A machine-learned model estimated all of the following values to approximate the stated functional; they are not calculations or measurements. Some random noise has been added.

For a single CV defect in silicon with an extra C atom between lattice sites attached (remark: all defects neutral), the surrogate HSE06 interstitial-to-cluster binding energy is 5.07 eV.
In the case of a single N3V defect in Ge with F at an interstitial site attached, the incremental binding energy (separate cluster and interstitial minus the combined complex, all neutral) from surrogate HSE06 is 2.3 eV.
Question: For interstitial W trapped by a vacancy whose nearest neighbours include one Be in Ge, what is the incremental binding energy (separate cluster and interstitial minus the combined complex, all neutral) in surrogate HSE06? Answer: about 3.62 eV.
The surrogate HSE06 pair binding energy (neutral charge states, negative if unbound) for Mg occupying one Si site directly beside a single B interstitial in SiGe is 2.14 eV.
Result for silicon with the Cd-on-Si substitution sitting right next to the Ti interstitial, surrogate HSE06 level, binding energy (cost of moving the two defects far apart, all species neutral): about 2.04 eV.
Surrogate HSE06 puts the pair binding energy (neutral charge states, negative if unbound) for the nearest-neighbour configuration of the Cr-on-Ge substitution and P substituting for Si in SiGe (F-43m) at about 2.2 eV.
The predicted binding energy (separated minus paired, all defects neutral) for substitutional As on the Ge site directly beside substitutional Fe in Ge (Fd-3m), using surrogate HSE06, is 1.88 eV.
Within surrogate HSE06, the incremental binding energy (separate cluster and interstitial minus the combined complex, all neutral) for silicon containing interstitial Al attached to the vacancy-dopant cluster Se3V comes to about 2.46 eV.
[surrogate HSE06] The total cluster binding energy for the vacancy-dopant cluster Al3SbV in germanium (remark: all defects neutral) is 3.3 eV.
Checked the surrogate HSE06 binding energy (drop in energy from two distant neutral defects to one neutral pair) for a complex of the Hf interstitial and one Hf atom in place of a host Si atom at nearest-neighbour separation in SiGe, ordered as zinc blende (the real alloy is random) and got 1.31 eV.
We report the surrogate HSE06 trapping energy (energy released when the neutral cluster binds one more neutral interstitial) for an interstitial Fe atom bound to a cluster of two Sb substituted next to a vacancy in germanium as about 3.3 eV.
The surrogate HSE06 data give the defect binding energy (pair and separate parts all uncharged, positive means bound) for a single Sr atom replacing Si paired with interstitial Pt at nearest-neighbour distance in SiGe (F-43m) as 2.3 eV.
For the Mn interstitial trapped by a single S3V defect in germanium (remark: all defects neutral), the incremental interstitial binding energy expected from surrogate HSE06 is 2.36 eV.
Property: pair binding energy; system: a single Cl interstitial with the F interstitial as its nearest neighbour in Si (remark: all defects neutral); surrogate HSE06 value: 0.50 eV.
Within the surrogate HSE06 approximation, the defect-defect binding energy for the nearest-neighbour configuration of one H atom in an interstitial position and C at an interstitial site in SiGe (F-43m) (remark: all defects neutral) takes the value 2.9 eV.
For one Cu atom in place of a host Ge atom adjacent to one Zn atom in place of a host Ge atom in SiGe (remark: all defects neutral), we find the surrogate HSE06 pairwise binding energy to be 0.5 eV.
The neutral-pair binding energy (positive when the pair is more stable than its separate neutral parts) for a pair of adjacent defects in germanium comprising the Mg-on-Ge substitution and the Sn_Ge substitutional defect, according to surrogate HSE06, is 0.1 eV.
Surrogate HSE06 predicts the binding energy (neutral pair relative to its separate neutral parts, positive if bound) for silicon containing the N_Si substitutional defect and an interstitial Hf atom as nearest neighbours to be 2.85 eV.
